Estimates, from a fitted model

Columns: ML-estimated room-temperature thermal conductivity [W/(cm K)]; ML-estimated formation enthalpy [eV/atom]; ML-estimated tensile modulus [gigapascals]; ML-estimated shear modulus [GPa]; ML-estimated volume per atom [Å³/atom]
Ge0.74Sn0.26: 0.080 0.02 90 38.4 25.3
Zr0.9Fe0.1O1.926: 0.041 -3.58 217 83 11.66
Pb0.1Ca0.9SnO3: 0.030 -2.51 207 84 12.54
BaZrSe3 (Pnma, orthorhombic): 0.009 -1.90 68 27.6 27.6
CeSeCl: 0.014 -2.44 75 29.6 25.6
BaZrTi2O7: 0.015 -3.47 180 68 12.91
Mn3Si2O6 (P-31c): 0.031 -2.55 128 52 11.62
Ga3Rb5Se7: 0.009 -1.20 24.2 9.2 32.3
Na3VSe4: 0.008 -1.00 18.7 7.3 25.2
K2YLuF8: 0.027 -4.02 68 26.6 15.14
Sc0.03Al0.97N: 0.35 -1.65 297 120 10.55
Ni2Te: 0.17 -0.19 98 36.5 15.41
CrSiAg3: 0.12 0.04 108 39.8 16.32
Ti0.8Y0.2C0.94: 0.25 -0.85 366 153 11.57
Sm2Ge2O7: 0.026 -2.91 154 57 13.20
Cs2AsF7: 0.009 -2.67 14.4 5.7 20.1